# Surrogate-model predictions for real and hypothetical materials (not simulated directly)

ML-r2SCAN run on Ga7 Rh7 Y6 (Amm2) finished: Pugh's ratio B/G = 2.84
ML-r2SCAN run on Ba1 Cu1 La3 (Pm-3m) finished: Pugh's ratio B/G = 2.02